## Tl4YNp3S8 (P-1)
ML-HSE06, on the structure from r²SCAN+rVV10 results
electronic contribution to the relative permittivity at the HSE06 level: 7.1

## MoNi2Rh (Pmm2, orthorhombic)
ML-r2SCAN results
incompressibility: 260 GPa

## Zn12Ga2Ni4Ag15 (Cmm2, orthorhombic)
ML-r2SCAN results
predicted bandgap energy: 0.0 eV

## Y2Ga2CuHg4Pd9 (P-6m2)
ML-r2SCAN results
incompressibility: 121 GPa

## BaAuZn2Ga (I4mm, tetragonal)
ML-r2SCAN results
plasma frequency: 4.9 eV

## TiV6Cr (Pm-3)
ML-r2SCAN results
plasma frequency: 3.0 eV

## ML HfS2/TaC(100)
ML-r²SCAN+rVV10 with HSE06 band edges results
remark: this method failed a lab check
Φ_Bn: 0.3 eV

## Pt on Cd2SeTe(110)
ML-r2SCAN results
interface energy per unit area: 0.6 J/m^2

## RbSrRhO3 (C2/m, monoclinic)
ML-r2SCAN results
predicted bandgap energy: 0.5 eV

## a-Zr27.3Al4.4Hf2.4O65.9
ML-r²SCAN+rVV10 results
remark: a learned potential made the glass
Young's modulus: 143 GPa

## Ag2CuPSe4 (Pmn2_1, orthorhombic)
ML-HSE06+D3 results
E_f: -0.2 eV per atom

## BaGa4As2O12 (I4/m, tetragonal), (231) surface, from the bulk band edges
ML-r2SCAN results
valence band maximum below the vacuum level: 7.4 eV

## BaTaIrO6 (P-31c, trigonal), (10-12) surface
ML-r2SCAN results
surface energy per unit area: 0.7 J/m^2

## Ca4IrN4 (P-1, triclinic)
ML-r2SCAN results
E_f: -0.8 eV per atom

## YAg3GaBi3 (P4mm, tetragonal)
ML-r²SCAN+rVV10 results
predicted bandgap energy: 0.0 eV

## hexagonal Ti2AlC(0001)/orthorhombic Te2SO7(110) interface
ML-r²SCAN+rVV10 with HSE06 band edges results
remark: this method failed a lab check
Φ_Bn: 2.4 eV

## Rb2HfBi4As2S16 (C2/c)
ML-r²SCAN+rVV10 results
hole effective mass m_h*: 3 m_0

## CuAl2 in contact with O-terminated diamond(111)
ML-r²SCAN with HSE06 band edges results
remark: this method failed a lab check
Φ_Bn: 3.1 eV

## silicon oxide phosphate (R-3, rhombohedral)
ML-r2SCAN results
direction-averaged coefficient of linear thermal expansion (CLTE) at 300 K: 4 ppm/°C

## amorphous Sr25Se72S3
ML-r²SCAN+rVV10 results
remark: a learned potential made the glass
mass density: 4.5 g/cm^3

## HgTlF5 (P31m, trigonal)
ML-r²SCAN+rVV10 results
hole effective mass m_h*: 4 m_0

## BaSnO3/KTa0.75Nb0.25O3 on BaTi0.25Ge0.75O3(001)
an ML model of a dielectric-dependent hybrid+SOC results
remark: this method failed a lab check
CBM of KTa0.75Nb0.25O3 relative to BaSnO3: 0.2 eV

## CuTi2S4 (Fd-3m, cubic), (100) surface
ML-r2SCAN results
r2SCAN-calculated adsorption energy E_ads for NH2: -0.1 eV

## a-La17.2Si16.1Y3.1Sr2.7O51.7N9.1
ML-HSE06 results
remark: a learned potential made the glass
predicted energy gap including band tails: 4.5 eV